Neural-network predictions for materials that may not exist (not simulated directly)

Calculations on ZnTiO3(10-11) (space group R-3) (from the bulk band edges) with ML-HSE06 yield an ionization potential of 8.30 eV.
Calculations on Tl5AcTe4 (space group P4/mcc) with ML-r2SCAN yield an electronic permittivity by r2SCAN of 12.1.
With ML-HSE06, we obtain for the point defect Al_Ba in Ba2Al2Si2O8Te (space group R-3) (remark: further charges may be stable) a transition level above valence band (+1/0) of 2.62 eV.
With ML-r2SCAN, we obtain for the interface between crystalline V3TaN4 and a-HfSiO4 (remark: a learned potential made the glass) a unrelaxed work of separation of 1.12 J/m².
With ML-r2SCAN+rVV10, we obtain for amorphous AsTeSe (atomic ratio As:Te:Se = 49:17:34) (remark: a learned potential made the glass) a density of 4.76 g/cm³.
With ML-HSE06, we obtain for Sn2GeO6 (space group P212121) a predicted band gap of 3.25 eV.
With ML-r2SCAN, we obtain for a neutral Ag vacancy in AgTlTe2 (space group I-42d) (Ag-rich) a formation energy of 0.50 eV.
With ML-r2SCAN+U and HSE06, we obtain for Ba3Co3Si2BiO12 (space group P-1) a static dielectric constant of 12.5.
Calculations on LaSi2 on InAlAs2(001) with ML-r2SCAN yield an interface energy of -0.32 J/m².
With ML-HSE06, we obtain for C6H9BrTa2O6P2 (space group P-1) a predicted band gap of 4.15 eV.
With ML-r2SCAN+rVV10 with HSE06 band edges, we obtain for tetragonal SrO2(001) covered by cubic SrTiO3(100) a valence offset (film less substrate) of -0.40 eV.
With ML-r2SCAN+rVV10, we obtain for amorphous Nb47Ti31Ta22 oxide (remark: a learned potential made the glass) a formation energy of -3.01 eV/atom.
With ML-r2SCAN with HSE06's shift, we obtain for amorphous Si–Al–Ca–O (18.4 at.% Si, 13.5 at.% Al, 5.6 at.% Ca and 62.5 at.% O) (remark: a learned potential made the glass; this method failed a lab check) a predicted Tauc gap of 6.53 eV.
Calculations on KB6W9C4(100) (space group P4/mbm) with ML-r2SCAN yield a work function of 3.34 eV.
Calculations on Sr8Os7O24 (space group P-3m1) with ML-r2SCAN yield a bulk modulus of 173 GPa.
With ML-r2SCAN, we obtain for Nb4N3 (space group I4/mmm) a mean linear thermal expansion at 300 K of 6.0 ppm/K.